Surrogate-model predictions

## P4/nmm SnO(001) on Fm-3m Cs2TeBr6(100)
surrogate r2SCAN+rVV10 results
work of separation: 0.2 J/m²

## Na(110) on TaN(110) (rock salt structure)
surrogate r2SCAN+rVV10 results
remark: this method has passed no lab check, and failed one on pairs that react
work of separation: 1.78 J/m²

## Pm-3m YbIn(100) on Pnna GeAsSe(001)
surrogate r2SCAN+rVV10 results
remark: this method failed a lab check: work of separation
work of separation: 1.79 J/m²

## tetragonal Nb21S8(110)/hcp Os(0001) junction
surrogate r2SCAN+rVV10 results
work of separation: 5.07 J/m²

## Ba(110)/N-terminated Ta2N(0001) interface
surrogate r2SCAN+rVV10 results
remark: this method has passed no lab check, and failed one on pairs that react
work of separation: 2.18 J/m²

## fcc Ag(111)/c-BN(111)B junction
surrogate r2SCAN+rVV10 results
remark: this method failed a lab check: work of separation
work of separation: 1.12 J/m²

## cubic ScSb(100)/chalcopyrite MgGeAs2(110) junction
surrogate r2SCAN+rVV10 results
remark: this method failed a lab check: work of separation
work of separation: 0.84 J/m²

## cubic VN(100)/hexagonal ZrNi3(10-10) junction
surrogate r2SCAN+rVV10 results
work of separation: 2.73 J/m²

## R-3m Pt2Te3(0001) on F-43m SiC(111)A
surrogate r2SCAN+rVV10 results
remark: this method failed a lab check: work of separation
work of separation: 0.86 J/m²

## C2/m TaSb2(20-1) on P6/mmm BaAg5(10-10)
surrogate r2SCAN+rVV10 results
work of separation: 1.65 J/m²

## In(101)/NbC(110) interface
surrogate r2SCAN+rVV10 results
remark: this method has passed no lab check, and failed one on pairs that react
work of separation: 2.32 J/m²

## orthorhombic CrB(010)/fcc Cu(111) junction
surrogate r2SCAN+rVV10 results
work of separation: 3.58 J/m²